| Formula | Symmetry | Case | Theory | Remark | Result |
|---|---|---|---|---|---|
| magnesium manganese vanadium fluoride (MgMnVF6) | P42nm | - | ML-r2SCAN+U | - | electron band mass 0.56 m_0 |
| Cu13Ga2 | P-1 | - | ML-DFT (r2SCAN) | - | estimated VBM–CBM gap 0.00 eV |
| strontium dysprosium sulfide (SrDy2S4) | Pmma | native sulfur interstitial, in the growth that favours it most | ML-r2SCAN with HSE06 band edges | further charges may be stable | ΔHf (EF = E_VBM + Eg/2) 1.13 eV |
| two-layer BiAgP2Se6 slab | - | - | ML-r2SCAN+rVV10 | this method failed a lab check | work of adhesion (Wad) 0.261 J m⁻² |
| Sr3LaIn4 intermetallic | P4/mmm | - | ML-DFT (r2SCAN) | - | unscreened plasma frequency 4.03 eV |
| PdGa2O5 | R-3m | (11-20) surface, from the bulk band edges | ML-DFT (r2SCAN) | - | ionization potential (IP) 7.31 eV |
| AuSb2–β-Ga2O3(100) interface | - | - | ML-r2SCAN with HSE06 band edges | this method failed a lab check | Schottky barrier to the conduction band 0.82 eV |
| titanium vanadium antimonide (TiV5Sb2) | P-4m2 | - | ML-DFT (r2SCAN) | without LO-TO splitting | maximum zone-center phonon frequency (no LO-TO splitting) 296 cm-1 |
| Li2NbSbO6 | R3 | at 300 K | ML-DFT (r2SCAN) | - | phonon thermal conductivity of the isotopically pure crystal 7.8 W m-1 K-1 |
| W(110) on rock salt-structured NbN(110) | - | - | ML-r2SCAN+rVV10 | this method failed a lab check | separation work 4.43 J m⁻² |
| orthorhombic Sb2Se3(101)/cubic CdS(100) heterostructure | - | - | ML-r2SCAN+rVV10 with HSE06 band edges | - | Ev(Sb2Se3) - Ev(CdS) 0.28 eV |
| two-layer Ag2IF(Rb2O) slab | - | - | ML-r2SCAN+rVV10 | this method failed a lab check | work of adhesion (Wad) 0.338 J m⁻² |